- Li4Mg24Zn8Hf3O40 [P1], (100) surface: ML-DFT-r2SCAN E_vac − E_VBM 5.1 eV
- amorphous LaSiAlOx (La:Si:Al = 50:29:21): ML-DFT-r2SCAN (remark: a learned potential made the glass) formation energy per atom (ΔE_f) -3.4 eV/atom
- Si [Im-3m], dilute Hf impurity: ML-DFT-r2SCAN enthalpy of dissolution of the solute from its elemental form 0.6 eV
- orthorhombic SrN6 (113) on a tetragonal Bi2O2Se (103) substrate: ML-r²SCAN+rVV10 with HSE06 band edges E_v(SrN6) - E_v(Bi2O2Se) -1.3 eV
- K3BAs2 [C2/c], hydrogen in an interstitial position (H_i): ML-DFT-HSE06 (remark: further charges may be stable) transition level ε(0/-1) measured from the VBM 1.0 eV
- Al0.1875Ga0.8125As0.4375P0.5625/Cd0.0625Mg0.9375S0.75Se0.25 heterojunction on GaAs(110): ML-HSE06+SOC (remark: this method failed a lab check) E_c(Cd0.0625Mg0.9375S0.75Se0.25) - E_c(Al0.1875Ga0.8125As0.4375P0.5625) 0.1 eV
- KTiON [Pbca], migration of the titanium vacancy, ion charge: 2, path: the easiest: ML-r²SCAN on a learned potential's paths migration barrier 1.6 eV
- hcp Er (10-11) deposited on rutile RuO2 (101): ML-r²SCAN+rVV10 (remark: this method failed a lab check) interfacial work of separation 6.2 J/m2
- Y14Fe14Tc3Sn14C9 [Pmmn]: ML-DFT-r2SCAN G 61 GPa
- Na6Ce9Ag2Bi3O16 [P2_1/c]: ML-r²SCAN+rVV10 formation enthalpy -2.7 eV/atom
- In0.8Ba0.2O1.4/4H-SiC heterojunction: ML-r²SCAN with hybrid band edges (remark: a learned potential made the glass; this method failed a lab check) ΔE_c (barrier for electrons) -1.8 eV
- hexagonal Zr (10-10) deposited on tetragonal CuGaS2 (101): ML-r²SCAN+rVV10 (remark: this method failed a lab check) interfacial work of separation 3.0 J/m2